fcc rhodium, single chromium impurity atom by ML-r²SCAN → heat of solution from its element -0.6 eV